{"compound": "amorphous Y67Zr19Sb14 oxide", "method": "ML-r²SCAN with HSE06's shift", "remark": "a learned potential made the glass; this method failed a lab check", "estimated Tauc gap [eV]": 4.7}
{"compound": "non-crystalline (Nb2O5)0.278(HfO2)0.496(Ta2O5)0.135(Y2O3)0.09", "method": "ML-r²SCAN+rVV10", "remark": "a learned potential made the glass", "formation energy [eV/atom]": -3.3}